# Predictions of a model fitted to DFT

orthorhombic palladium titanium germanide PdTiGe₂ in Pmc2₁, #26, (010) face
functional: ML-RPBE
adsorption energy of S by RPBE: -0.9 eV

monoclinic Ba₁₀Ag₂Bi₃RuAu₂ in C2/m, #12, (010) face
functional: ML-RPBE
adsorption energy of H by RPBE: -0.5 eV

triclinic InPS₄ in P1̄, #2, (111) face
functional: an ML model of the study of adsorption in HSE06 (starting from r²SCAN's structures)
adsorption energy of OH by HSE06: 1.3 eV

hexagonal zinc aluminum iron oxide Zn₂AlFeO₅ in P6₃/mmc, #194, (112̄0) face
functional: an ML model of the study of adsorption in HSE06+D4 (starting from r²SCAN's structures)
adsorption energy of H by HSE06+D4: -1.0 eV